At the ML-r2SCAN+rVV10 with HSE06 band edges level, interstitial Ni in Rb2Ni3Se4 [Fddd] (remark: further charges may be stable) shows a (+1/0) thermodynamic transition level above the valence band edge of 0.64 eV.
According to ML-HSE06, Ho replacing Ag in Ag3NbS4 [P-43m] (remark: further charges may be stable; 4f levels left out) has a (+1/0) thermodynamic transition level above the valence band edge of 1.19 eV.
At the ML-r2SCAN+rVV10 with HSE06 band edges level, I replacing Te in tellurium(VI) oxide (TeO3) [Ama2] (remark: further charges may be stable) shows a (+1/0) thermodynamic transition level above the valence band edge of 1.14 eV.
According to ML-HSE06, Br replacing S in AuPS4 [P-1] (remark: further charges may be stable) has a (+1/0) thermodynamic transition level above the valence band edge of 0.70 eV.
At the ML-HSE06 level, Al replacing Mg in rocksalt magnesia (remark: further charges may be stable) shows a (+1/0) thermodynamic transition level above the valence band edge of 6.59 eV.
At the ML-r2SCAN with HSE06 band edges level, F replacing O in K2Na4Be2O5 [P42/mnm] (remark: further charges may be stable) shows a (+1/0) thermodynamic transition level above the valence band edge of 3.99 eV.
At the ML-HSE06 level, In replacing Cd in ordered Cd0.5Zn0.5Se [Pmn21] (remark: further charges may be stable) shows a (+1/0) thermodynamic transition level above the valence band edge of 1.85 eV.
According to ML-HSE06, F replacing O in schafarzikite-type MgSb2O4 (remark: further charges may be stable) has a (+1/0) thermodynamic transition level above the valence band edge of 3.06 eV.
At the ML-HSE06 level, W on Hf's site in HfO2 [Pca21] (remark: further charges may be stable) shows a (+1/0) thermodynamic transition level above the valence band edge of 3.50 eV.
At the ML-HSE06 level, Cd replacing Na in NaPbB5O9 [P21/c] (remark: further charges may be stable) shows a (+1/0) thermodynamic transition level above the valence band edge of 4.36 eV.
At the ML-r2SCAN+rVV10 with HSE06 band edges level, Cl replacing Te in NaSbTe2 [R-3m] (remark: further charges may be stable) shows a (+1/0) thermodynamic transition level above the valence band edge of 1.05 eV.
At the ML-HSE06 level, Si on Ga's site in GaSb [F-43m] (remark: further charges may be stable) shows a (+1/0) thermodynamic transition level above the valence band edge of 0.89 eV.
According to ML-r2SCAN+rVV10 with HSE06 band edges, a Te-on-Zn antisite in Zn3BeTe4 [P-43m] (remark: further charges may be stable) has a (+1/0) thermodynamic transition level above the valence band edge of 0.49 eV.
At the ML-HSE06 level, a P monovacancy in AgMgP2Se6 [P-31c] (remark: further charges may be stable) shows a (+1/0) thermodynamic transition level above the valence band edge of 0.97 eV.
According to ML-r2SCAN with HSE06 band edges, As at a substitutional site in elemental silicon (Si) [P63/mmc] (remark: further charges may be stable) has a (+1/0) thermodynamic transition level above the valence band edge of 0.90 eV.
According to ML-r2SCAN with HSE06 band edges, Si on B's site in Mg8B5N10I [Imma] (remark: further charges may be stable) has a (+1/0) thermodynamic transition level above the valence band edge of 2.20 eV.
According to ML-r2SCAN+rVV10 with HSE06 band edges, Se on P's site in ZnInPSe [R3m] (remark: further charges may be stable) has a (+1/0) thermodynamic transition level above the valence band edge of 1.70 eV.
At the ML-r2SCAN with HSE06 band edges level, F replacing O in minrecordite (CaZn(CO3)2) (remark: further charges may be stable) shows a (+1/0) thermodynamic transition level above the valence band edge of 3.78 eV.
According to ML-HSE06, an O monovacancy in LaY3Si2O10 [Pnma] (remark: further charges may be stable) has a (+1/0) thermodynamic transition level above the valence band edge of 4.52 eV.
At the ML-r2SCAN+rVV10 with HSE06 band edges level, Zn on Se's site in SrZnSe2 [Pmn21] (remark: further charges may be stable) shows a (+1/0) thermodynamic transition level above the valence band edge of 1.49 eV.
According to ML-r2SCAN with HSE06 band edges, Al replacing Mg in ordered Mg0.125Zn0.875O [P3m1] (remark: further charges may be stable) has a (+1/0) thermodynamic transition level above the valence band edge of 2.78 eV.
According to ML-DD-RSH-CAM, a B-on-P antisite in Zn3BP3 [Pnma] (remark: further charges may be stable) has a (+1/0) thermodynamic transition level above the valence band edge of 0.09 eV.
At the ML-DD-RSH-CAM level, a S monovacancy in Be2SiS4 [Pnma] (remark: further charges may be stable) shows a (+1/0) thermodynamic transition level above the valence band edge of 1.89 eV.
According to ML-r2SCAN with HSE06 band edges, N replacing O in Sn5O6 [P21/c] (remark: further charges may be stable) has a (+1/0) thermodynamic transition level above the valence band edge of 0.07 eV.
At the ML-HSE06 level, Co replacing Th in Th2HfTe6 [R-3] (remark: further charges may be stable) shows a (+1/0) thermodynamic transition level above the valence band edge of 0.01 eV.
At the ML-r2SCAN with HSE06 band edges level, interstitial Ca in Ca6Cd2SnPd3O16 [Pbam] (remark: further charges may be stable) shows a (+1/0) thermodynamic transition level above the valence band edge of 2.00 eV.
At the ML-HSE06 level, Dy replacing Sr in BaSrCu2O4 [Amm2] (remark: further charges may be stable; 4f levels left out) shows a (+1/0) thermodynamic transition level above the valence band edge of 2.13 eV.
At the ML-r2SCAN+rVV10 with HSE06 band edges level, a Te-on-Be antisite in Be4GeTe5 [P63mc] (remark: further charges may be stable) shows a (+1/0) thermodynamic transition level above the valence band edge of 0.19 eV.
According to ML-DD-RSH-CAM, a H interstitial defect in Mg2TaN3 [C2/m] (remark: further charges may be stable) has a (+1/0) thermodynamic transition level above the valence band edge of 2.24 eV.
According to ML-HSE06, interstitial Mo in K5AmMo4O16 [P2/m] (remark: further charges may be stable) has a (+1/0) thermodynamic transition level above the valence band edge of 2.66 eV.
At the ML-DD-RSH-CAM level, a H interstitial defect in BaPb3O4 [Cm] (remark: further charges may be stable) shows a (+1/0) thermodynamic transition level above the valence band edge of 2.98 eV.
At the ML-DD-RSH-CAM level, an O monovacancy in KGd3O4Br2 [P4/mmm] (remark: further charges may be stable) shows a (+1/0) thermodynamic transition level above the valence band edge of 4.72 eV.